# Properties predicted by machine learning (not simulated directly)

[ML-HSE06] Y7MgCo7Si4Tc (space group Cmmm): estimated bandgap = 0.0 eV
[ML-r²SCAN] amorphous SiO2/HfO2 with an oxide layer of 75% W and 25% Ta (remark: a learned potential made the glass; this method failed a lab check; the HfO2 is largely crystalline): ΔVT = -0.22 V
[ML-r2SCAN+rVV10] R-3m Ba2NF(0001) on I4/mcm CoSn2(100) (remark: this method failed a lab check): interface separation energy = 0.7 J/m2
[ML-r2SCAN with HSE06 band edges] ZnO(0001) with an YIr overlayer (remark: this method failed a lab check): electron barrier height = -0.5 eV
[ML-r2SCAN+rVV10] hexagonal Dy(10-10) on top of GeC(110) [F-43m] (remark: this method failed a lab check): interface separation energy = 3.8 J/m2
[ML-optB86b-vdW] Ga7Ge6Si3Te8(0001) (space group R3m): E_surf = 0.1 J/m2
[ML-r2SCAN+rVV10 with HSE06 band edges] Sc(10-10)/1L BiOBr junction (remark: this method failed a lab check): electron barrier height = -0.5 eV
[ML-r2SCAN+rVV10] amorphous C26N24Si27H23 at 3.127 g/cm³ (remark: a learned potential made the glass): Young's modulus of elasticity = 325 GPa